{"formula": "AgVLa2Se6", "sg": "P1", "case": "Ag interstitial migration, ion charge: 1, path: the easiest", "xc": "ML-r2SCAN+rVV10 on a learned potential's paths", "migration barrier [eV]": 0.2}
{"formula": "K2Po(OH)6", "sg": "R-3", "case": "v_K migration, ion charge: 2, path: the easiest", "xc": "ML-r2SCAN on a learned potential's paths", "migration barrier [eV]": 0.6}
{"formula": "ordered Ga0.5Al0.5As", "sg": "P-4m2", "case": "Al interstitial migration, ion charge: 3, path: the easiest", "xc": "ML-HSE06 on a learned potential's paths", "migration barrier [eV]": 1.0}
{"formula": "Sr3Ca3Sn6Pd", "sg": "P4/mmm", "case": "Sn interstitial migration, path: the easiest", "xc": "ML-r2SCAN on a learned potential's paths", "migration barrier [eV]": 0.4}
{"formula": "YH2IO6", "sg": "P21/c", "case": "v_Y migration, ion charge: 3, path: the easiest", "xc": "ML-r2SCAN on a learned potential's paths", "migration barrier [eV]": 2.7}
{"formula": "Y6MoO12", "sg": "I-42d", "case": "v_Y migration, ion charge: 3, path: the easiest", "xc": "ML-r2SCAN on a learned potential's paths", "migration barrier [eV]": 2.3}
{"formula": "La2AgInS5", "sg": "Cmc21", "case": "S interstitial migration, path: the easiest", "xc": "ML-HSE06 on a learned potential's paths", "migration barrier [eV]": 0.5}
{"formula": "Ca2SnO4", "sg": "Cmce", "case": "O migration by the vacancy mechanism, charge: -2, path: the easiest", "xc": "ML-r2SCAN on a learned potential's paths", "migration barrier [eV]": 0.6}
{"formula": "Ca4EuO(YO3)3", "sg": "Cm", "case": "Ca migration by the vacancy mechanism, charge: 2, path: the easiest", "xc": "ML-r2SCAN on a learned potential's paths", "migration barrier [eV]": 1.1}
{"formula": "SrZrGeO5", "sg": "P-1", "case": "Sr migration by the vacancy mechanism, charge: 2, path: the easiest", "xc": "ML-HSE06 on a learned potential's paths", "migration barrier [eV]": 2.3}
{"formula": "TlFeO(CO3)", "sg": "Pbcm", "case": "C migration by the vacancy mechanism, charge: 2, path: the easiest", "xc": "ML-HSE06 on a learned potential's paths", "migration barrier [eV]": 1.6}
{"formula": "CsKAl6O4N4", "sg": "P-421m", "case": "Cs migration by the vacancy mechanism, charge: 2, path: the easiest", "xc": "ML-HSE06 on a learned potential's paths", "migration barrier [eV]": 0.8}